A fitted model's guesses for known or invented materials (not calculations)

compound, symmetry, case, theory, remark, result
a-Ge0.31Se0.3La0.2Te0.19, -, -, ML-r2SCAN+rVV10, a learned potential made the glass, formation energy -0.69 eV/atom
Y-Pt-Au compound Y3PtAu2, Cm, -, ML-DFT (r2SCAN), -, plasma frequency 3.24 eV
iron aluminum silicide Fe3Al2Si4, C2, (001) surface, an ML model of the study of adsorption in HSE06+D4 (starting from r2SCAN's structures), -, adsorption energy of O by HSE06+D4 -1.37 eV
ordered Mg0.75Zn0.25O, Cm, -, ML-DFT (r2SCAN), -, static dielectric constant 6.49
cerium indium germanide Ce2InGe2, P4/mbm, (310) surface, ML-DFT-PBEsol, -, work function 3.53 eV
CoBiSbO6, P42nm, -, ML-r2SCAN+U, -, estimated band gap 0.14 eV
Ni(111) on an YPO4(100) substrate, -, -, ML-r2SCAN+rVV10, this method failed a lab check, work of separation 0.91 J/m²
Ba3Sn8P14, P21/c, -, ML-DFT (r2SCAN), -, electronic permittivity 10.6